These calculated values have been blurred a little, so none is exact

With approximate r2SCAN, we obtain for Cl migration by the interstitial mechanism in SiC (P63mc) (4H, charge +1) a migration barrier (within the (0 0 1) plane) of 1.64 eV.